Learned estimates of DFT results.

Formula & Space group & System & Theory & Remark & Result \\
\hline
MgMo3O6 & Cm & - & ML-r2SCAN & without LO-TO splitting & highest optical phonon frequency at Γ 692 1/cm \\
NaZnAsO4 & P21/c & - & ML-r2SCAN & - & bulk modulus K 48.6 GPa \\
La2CeAgAs2O2 & P-4m2 & - & ML-r2SCAN & without LO-TO splitting & highest optical phonon frequency at Γ 389 1/cm \\
Mo2Cu4Mg4GaAl2B2 & Cmmm & - & ML-r2SCAN & - & bulk modulus K 112 GPa \\
MoSiC2 & R3m & (21-31) surface & ML-RPBE & - & CO adsorption energy (RPBE) -1.34 eV \\
interface of Al0.25In0.75As with Al0.875In0.125P (substrate: InP(001)) & - & - & ML-HSE06 + SOC & this method failed a lab check & VBO (In0.75Al0.25As relative to In0.125Al0.875P) 0.51 eV \\
GaAlSeS2 & Cc & - & ML-r2SCAN & - & formation energy -0.97 eV atom⁻¹ \\
Fe2Co9Ir9Pt12 & P3m1 & - & ML-r2SCAN & - & formation energy -0.06 eV atom⁻¹ \\
Zr3Bi & P4_2/n & - & ML-PBEsol & - & ρ(300 K) 198 μΩ cm \\
Tb5Zn4In & P4/mmm & - & ML-r2SCAN & - & modulus of elasticity in shear 35.9 GPa \\
ScNbRu2 & F-43m & - & ML-r2SCAN & - & formation energy -0.54 eV atom⁻¹ \\
a-Hf0.86Zr0.14O0.8N0.8 & - & - & ML-r²SCAN+rVV10 & a learned potential made the glass & ΔE_f -2.69 eV atom⁻¹ \\